Machine-learning estimates for possibly hypothetical materials (not calculations):

Calculations on SrHf3FeSiB4 (space group C2) with ML-r2SCAN meta-GGA yield a Debye temperature (Θ_D) of 442 K. With ML-r2SCAN meta-GGA, we obtain for BaHf₉Tc₂Sn₆B₁₄ (space group P6̄m2) a Debye temperature (Θ_D) of 413 K. Calculations on CuIn2Te3S (space group P1) with ML-r2SCAN+rVV10 yield a Debye temperature (Θ_D) of 157 K. Calculations on Y₆NiAl (space group P6̄m2) with ML-r2SCAN meta-GGA yield a Debye temperature (Θ_D) of 250 K. Calculations on Sr₂Lu₂O₅ (space group P2₁/m) with ML-r2SCAN meta-GGA yield a Debye temperature (Θ_D) of 355 K. Calculations on Y₂PtTe₃Pd₄ (space group P4̄m2) with ML-r2SCAN meta-GGA yield a Debye temperature (Θ_D) of 172 K. With ML-r2SCAN meta-GGA, we obtain for NiYGaMn (space group Amm2) a Debye temperature (Θ_D) of 335 K. Calculations on Cs3CrS4 (space group R3m) with ML-r2SCAN+rVV10 yield a Debye temperature (Θ_D) of 148 K. Calculations on Ho18Mg4Ta3Ag2 (space group P-3) with ML-r2SCAN meta-GGA yield a Debye temperature (Θ_D) of 190 K. With ML-r2SCAN meta-GGA, we obtain for CuMgTi₂O₆ (space group C2/c) a Debye temperature (Θ_D) of 529 K. With ML-r2SCAN meta-GGA, we obtain for La2PdAu3 (space group Pmm2) a Debye temperature (Θ_D) of 127 K. Calculations on Zr2Co2Ge (space group P4/mbm) with ML-r2SCAN meta-GGA yield a Debye temperature (Θ_D) of 384 K.